Predictions of a model fitted to DFT for possibly hypothetical materials

| Crystal | Space group | Method | Remark | Result |
|---|---|---|---|---|
| TbN(100) covered by MgSe(100) | - | ML-r2SCAN+rVV10 with HSE06 band edges | 4f levels left out | hole barrier from MgSe into TbN -0.73 eV |
| GaAs(110)/SrV2O6(101) | - | ML-r2SCAN+rVV10 | this method failed a lab check | W_sep 0.44 J m⁻² |
| Co3Cr on amorphous ZrO2 with 4.5 O/nm² between them | - | ML-DFT (r2SCAN) | a learned potential made the glass | work of separation with slabs frozen at the interface geometry 2.71 J m⁻² |
| KMg2ScS4 | P-3m1 | ML-DFT (r2SCAN) | - | high-frequency dielectric constant 4.75 |